formula & symmetry & system & functional & remark & ionization energy [eV] \\
\hline
Zn3H2O7 & Cmc21, #36 & (110) facet, from the bulk band edges & ML-hybrid DFT (HSE06) & - & 7.17 \\
Ca3Bi2S6 & C2/m, #12 & (010) facet, from the bulk band edges & ML-r2SCAN+rVV10 & - & 5.03 \\
MgFeF4 & Cmmm & (100) surface, from the bulk band edges & ML-hybrid DFT (HSE06) & - & 6.55 \\
Lu16Bi15IrO48 & R3, #146 & (3-1-21) facet, from the bulk band edges & ML-hybrid DFT (HSE06) & - & 4.96 \\
Cs3Ga2(AsO4)3 & Cmc21, #36 & (100) facet, from the bulk band edges & ML-DFT (r2SCAN) & - & 6.65 \\
LiMgInF6 & P321, #150 & (10-11) facet, from the bulk band edges & ML-DFT (r2SCAN) & - & 10.29 \\
AgBTe2 & R3c, #161 & (11-20) facet, from the bulk band edges & ML-DFT (r2SCAN) & - & 4.91 \\
SmN & Fm-3m, #225 & (311) facet, from the bulk band edges & ML-hybrid DFT (HSE06) & 4f levels left out & 3.02 \\
K2SeBr6 & Fm-3m & (110) surface, from the bulk band edges & ML-r2SCAN+rVV10 & - & 6.62 \\
RbCeTeSe & R3m & (01-18) surface, from the bulk band edges & ML-r2SCAN+rVV10 & - & 3.58 \\
ordered Cd0.5Hg0.5S & I-42d, #122 & (110) facet, from the bulk band edges & ML-DFT (r2SCAN) & - & 6.00 \\
Rb4UO5 & I4/m, #87 & (100) facet, from the bulk band edges & ML-hybrid DFT (HSE06) & - & 3.83 \\